Predictions of a model fitted to DFT for known or invented materials (not calculations):

Crystal; Space group; Case; Method; Remark; Result
SnSe2 monolayer/Ta (110); -; -; ML-r2SCAN+rVV10; -; unrelaxed work of separation 6.9 J/m²
Pm-3m ErMg(100) on P4/nmm LaCuOSe(102); -; -; ML-r2SCAN+rVV10 with HSE06 band edges; "this method failed a lab check; 4f levels left out"; electron barrier 0.8 eV
ordered Mg0.75Zn0.25Te; P-43m; (100) surface, from the bulk band edges; ML-r2SCAN+rVV10; -; ionization potential 6.9 eV
SnO2 (101)/Ce (111) interface; -; -; ML-r2SCAN+rVV10 with HSE06 band edges; -; electron barrier -0.4 eV
amorphous bismuth yttrium aluminum oxide (Y/(Bi+Y+Al) = 0.32, Al/(Bi+Y+Al) = 0.21); -; -; ML-r2SCAN+rVV10; a learned potential made the glass; density 6.7 g/cm³
face-centered cubic niobium; -; dilute solid solution of phosphorus; ML-r2SCAN meta-GGA; -; heat of solution from its element -1.4 eV
Na5Tb4Ge4O16F; I-4; -; ML-r2SCAN meta-GGA; -; static dielectric constant 12
Ca0.6Hf0.4O1.4–Ge interface; -; -; ML-r2SCAN with hybrid band edges; "a learned potential made the glass; this method failed a lab check"; electron barrier 2.6 eV
Hf3U3Cu4Ge2S16; P4/mmm; -; ML-r2SCAN meta-GGA; without LO-TO splitting; highest zone-center phonon frequency 378 cm⁻¹
PbPd on amorphous HfO2; -; -; ML-r2SCAN meta-GGA; "a learned potential made the glass; this method failed a lab check"; effective work function 4.3 eV
monolayer ZrS2 on PtTe; -; -; ML-r2SCAN+rVV10; -; unrelaxed work of separation 0.3 J/m²
β-Al1.5Ga0.5O3/β-Al1.25In0.5Ga0.25O3 heterostructure grown on β-Al0.25Ga1.75O3(−201); -; -; an ML model of a dielectric-dependent hybrid + SOC; this method failed a lab check; electron barrier from the first layer into the second -0.7 eV
monolayer BiOBr on PtTe2; -; -; ML-r2SCAN+rVV10; -; unrelaxed work of separation 0.2 J/m²
Sr2Pt3P3; Immm; (116) surface; ML-r2SCAN meta-GGA; -; adsorption energy of COOH by r2SCAN -1.4 eV
Na3LiSn2Te4; P1; -; ML-r2SCAN+rVV10, averaged at 300 K; -; mean hole mass 0.7 mₑ
bilayer CSiTe; -; -; ML-r2SCAN+rVV10; this method failed a lab check; work of separation 0.33 J/m²